Surrogate-model predictions

surrogate r2SCAN+rVV10 run on P4/nmm ZrSiSe(001) on P-3m1 SrZn2P2(0001) (remark: this method failed a lab check: work of separation) finished: work of separation = 0.5 J m-2
surrogate r2SCAN+rVV10 run on Bi3Se4(0001) grown on Ti(0001) finished: work of separation = 3.2 J m-2
surrogate r2SCAN+rVV10 run on Na(100) grown on Nb(110) finished: work of separation = 1 J m-2
surrogate r2SCAN+rVV10 run on MoB2(10-11) grown on ScGe(111) finished: work of separation = 3 J m-2